Surrogate-model predictions

We ran ML-estimated r2SCAN+rVV10 on an Im-3m W (111)/P-3m1 HfTe2 (0001) stack and found that its ideal work of separation is 1.5 J m-2.
When a P6/mmm NbB2 (11-20)/R-3 MnTiO3 (01-12) stack is calculated with ML-estimated r2SCAN+rVV10 (remark: this method failed a lab check: work of separation), the ideal work of separation is 1.9 J m-2.
We ran ML-estimated r2SCAN+rVV10 on P4/nmm SmSF(001) on F-43m GaSb(100) and found that its ideal work of separation is 0.4 J m-2.
We ran ML-estimated r2SCAN+rVV10 on a Fd-3m ZrW2 (111)/Pm-3m TiIr3 (111) stack and found that its ideal work of separation is 6 J m-2.
When Al (111)/TiAl-terminated Ti3AlN (111) (antiperovskite structure) is calculated with ML-estimated r2SCAN+rVV10 (remark: this method has passed no lab check, and failed one on pairs that react), the ideal work of separation is 3.2 J m-2.
We ran ML-estimated r2SCAN+rVV10 on I4/m Nb5Te4(110) on Fm-3m NaF(100) (remark: this method failed a lab check: work of separation) and found that its ideal work of separation is 0.2 J m-2.
When a Fd-3m HfMo2 (100)/Fm-3m ThN (100) stack is calculated with ML-estimated r2SCAN+rVV10, the ideal work of separation is 3.6 J m-2.
We ran ML-estimated r2SCAN+rVV10 on a Fm-3m BaF2 (111)/P-3m1 CaMg2As2 (0001) stack and found that its ideal work of separation is 1.2 J m-2.